# Estimates from a network trained on simulations for possibly hypothetical materials

Q: What does an ML model of a learned potential give for amorphous Sb16Se84?
A: The mass density (ρ) is 4.6 g/cm³.

Q: What does ML-r2SCAN+U give for BaCo2Sb2WO12 (Fd-3) (remark: without LO-TO splitting)?
A: The highest-frequency Γ mode without LO–TO splitting is 844 cm^-1.

Task: estimate the ML-r2SCAN+rVV10 result for a (10-14)-oriented Bi2SeTe2 surface (R-3m) (from the bulk band edges).
Answer: IP 5.0 eV

Q: What does ML-r2SCAN+rVV10 give for monoclinic InTaO4 (010) grown on rhombohedral MgPSe3 (0001) (remark: this method failed a lab check)?
A: The work of separation (WoS) is 0.3 J m-2.